vanadium rhodium germanide VRh<sub>4</sub>Ge<sub>5</sub> (#123) by ML-r2SCAN -> formation energy -0.4 eV per atom
amorphous SiO2/HfO2 with an oxide layer of 50% V and 50% Tc by ML-r2SCAN (remark: a learned potential made the glass; this method failed a lab check; the HfO2 is largely crystalline) -> threshold shift -0.22 V